Estimated by a model fitted to DFT

Fddd TiGe2(111) on Fm-3m LaTe(100) was studied in surrogate r2SCAN+rVV10, where its work of separation equals 1.3 J/m².

P42/mnm RuO2(110) on a P-4m2 CdZnTe2(001) [zincblende (100)] substrate was studied in surrogate r2SCAN+rVV10 (remark: this method failed a lab check: work of separation), where its work of separation equals 0.8 J/m².

Within surrogate r2SCAN+rVV10, Fm-3m Rh(100) on a P42/mnm IrO2(101) substrate is found to have a work of separation of 3.4 J/m².

P-6m2 ZrTe(11-20) on a Fm-3m BaSe(100) substrate was studied in surrogate r2SCAN+rVV10 (remark: this method failed a lab check: work of separation), where its work of separation equals 0.5 J/m².

Cmcm HfGe2(021) on P-6m2 MoC(10-10) was studied in surrogate r2SCAN+rVV10, where its work of separation equals 2.6 J/m².

Within surrogate r2SCAN+rVV10, P6/mmm YSi2(10-10) on a P4/mbm KAlF4(001) substrate (remark: this method failed a lab check: work of separation) is found to have a work of separation of 0.1 J/m².

Within surrogate r2SCAN+rVV10, P63/mmc CuS(0001) on P-3m1 Co2AlSi2(0001) is found to have a work of separation of 1.9 J/m².

I4/mmm NbGa3(101) on a P-62m Pt2Ge(11-21) substrate was studied in surrogate r2SCAN+rVV10, where its work of separation equals 3.1 J/m².

Within surrogate r2SCAN+rVV10, F-43m BP(100) on a C2/m MgV2O6(10-1) substrate is found to have a work of separation of 1.6 J/m².

Within surrogate r2SCAN+rVV10, P42/mnm RuO2(100) on a P-1 CaGe2O5(100) substrate (remark: this method failed a lab check: work of separation) is found to have a work of separation of 1.2 J/m².

Within surrogate r2SCAN+rVV10, Pnma SrNbO3(010) on an I4/mmm SrGa4(112) substrate is found to have a work of separation of 1.5 J/m².

R-3m Ba3As2O8(01-12) on a Fd-3m Ge(100) substrate was studied in surrogate r2SCAN+rVV10, where its work of separation equals 0.7 J/m².

P-6m2 LiPd(10-10) on a Fm-3m Co(100) substrate was studied in surrogate r2SCAN+rVV10, where its work of separation equals 3.1 J/m².

Within surrogate r2SCAN+rVV10, I4/mcm W2B(211) on a R-3m Cs2O(10-14) substrate (remark: this method failed a lab check: work of separation) is found to have a work of separation of 1.5 J/m².

Pnma SrZnO2(001) on a Pnma LaYO3(110) substrate was studied in surrogate r2SCAN+rVV10, where its work of separation equals 1.5 J/m².

baddeleyite-structured HfO2(111) with an Al(001) overlayer was studied in surrogate r2SCAN+rVV10 (remark: this method failed a lab check: a work of adhesion's change between two substrates), where its work of separation equals 1 J/m².

R-3 MgPdF6(11-20) on a P63mc BeO(10-10) substrate was studied in surrogate r2SCAN+rVV10, where its work of separation equals 0.6 J/m².

Within surrogate r2SCAN+rVV10, Fm-3m NiSi2(111) on I41/amd Mo2N(100) is found to have a work of separation of 2.7 J/m².

Within surrogate r2SCAN+rVV10, Fd-3m LaPt2(111) on a Pnma LaGaO3(110) substrate (remark: this method failed a lab check: work of separation) is found to have a work of separation of 2.5 J/m².

Within surrogate r2SCAN+rVV10, Fd-3m NdMg2(100) on a Fm-3m Rh(100) substrate is found to have a work of separation of 4.1 J/m².

Within surrogate r2SCAN+rVV10, Pm-3m YZn(100) on Fm-3m CdO(100) (remark: this method failed a lab check: work of separation) is found to have a work of separation of 3.8 J/m².

Within surrogate r2SCAN+rVV10, Pm-3m HfRu(111) on an I-42d CaGeN2(001) substrate (remark: this method failed a lab check: work of separation) is found to have a work of separation of 3.6 J/m².

P6/mmm YGa2(0001) on a P63/mmc Co(0001) substrate was studied in surrogate r2SCAN+rVV10, where its work of separation equals 3.2 J/m².

Fm-3m PtSn2(111) on a Cmcm HfTe5(010) substrate was studied in surrogate r2SCAN+rVV10, where its work of separation equals 0.3 J/m².